Approximate values: calculated results with some random noise added.

Within approximate DFT-HSE06, the binding energy Eb for neutral pair from neutral constituents (energy released on pairing) for H(i)–Y(Ge) in α-quartz GeO2 (P3_121) (remark: Y_Ge can rearrange into a lower defect) comes to about 4.7 eV.
Entry for V(Ga)–Ti(Ga) in β-Ga2O3 (C2/m): approximate DFT-HSE06 (+/0) level relative to the valence band maximum = 1.14 eV.
The binding energy Eb for neutral pair from neutral constituents (energy released on pairing) that approximate DFT-HSE06 assigns to H(i)–N(B) in hexagonal BN is 2.5 eV.
The table lists the approximate DFT-r2SCAN 3D migration barrier for Sn migration by the interstitial mechanism in CaF2 (Fm-3m, fluorite-type, charge 0) (remark: r2SCAN's barrier changed by -0.34 eV from the smaller supercell to the larger, so it may not be converged in the cell's size) as 1.13 eV.
Estimated 3D migration barrier for Au migration by the vacancy mechanism in Nb (Im-3m, bcc, on Nb's site, paired with a vacancy of Nb) (approximate DFT-r2SCAN): about 1.17 eV.
Approximate DFT-r2SCAN ΔE_seg (In0.5Ga0.5P bulk → interface) for bismuth substituted for arsenic or phosphorus at the interface between In0.5Ga0.5P and the GaAs(001) substrate (impurity sheet density 0.78×10¹⁴ cm⁻²): -0.13 eV.
The entry for O(i)–Pt(Si) in diamond cubic Si records the approximate DFT-HSE06 (0/-) level relative to the valence band maximum as about 0.94 eV.
Result for C migration by the vacancy mechanism in Al2O3 (C2/m, θ-phase, on O's site, paired with a vacancy of O, charge -2) (remark: At the highest saddle the closed shell isn't the lowest electronic state), approximate DFT-HSE06 level, highest solute-jump saddle-point energy Esp: 2.98 eV.
Note that the approximate DFT-r2SCAN three-dimensional diffusion barrier (upper limit) for V(Ge)-mediated Ta(Ge) diffusion in rutile GeO2 (q=-3) is 4.6 eV.
Within approximate DFT-HSE06, the (6+/5+) level relative to the valence band maximum for N on O's site next to Si on La's site in hexagonal La2O3 (P-3m1) (remark: N_O–Si_La(+6) may not be converged; N_O–Si_La(+5) may not be converged) comes to about 1.49 eV.
As for Zr(Hf)–Ti(Hf) in HfO2 (Pca2_1), the binding energy Eb for neutral pair from neutral constituents (energy released on pairing) with approximate DFT-HSE06 comes out at 0.50 eV.
Note on the selenium dopant replacing silicon at film site 13, next to 6 Ti and 1 Si atoms, in sample 8 of an amorphous Ti0.50Si0.50 contact to silicon: E_seg relative to the bulk with approximate HSE06 (VASP, unrelaxed, k points: 2) is about -2.7 eV.
The 3D migration barrier obtained with approximate DFT-HSE06 for interstitial zirconium diffusion in rutile GeO2 (q=+4) (remark: In r2SCAN a form with the displaced host atom further from the guest, or the host further rearranged, lies up to 0.6 eV below the lowest compact form) is about 2.0 eV.
When the platinum ditelluride monolayer/vanadium diselenide interface is treated with approximate r2SCAN+rVV10, the ideal work of separation (unrelaxed) is about 0.25 J m⁻².
Question: For Al replacing Ge or Si at the interface between Ge and the Si(110) substrate (impurity sheet density 1.59×10¹⁴ cm⁻²), what is the solute energy relative to the main interface site (Ge site, second atomic layer on the Ge side) in approximate DFT-r2SCAN? Answer: about 0.0 eV.
With the approximate HSE06 with spin–orbit coupling functional, the conduction-band offset (AlAs0.8125Sb0.1875 minus InAs) for indium arsenide/AlSb0.1875As0.8125 on InP(001) works out to 0.9 eV.
The approximate DFT-HSE06 number for the binding energy Eb for neutral pair from neutral constituents (energy released on pairing) of Se(P)–Se(P) in zinc-blende InP is -0.50 eV.
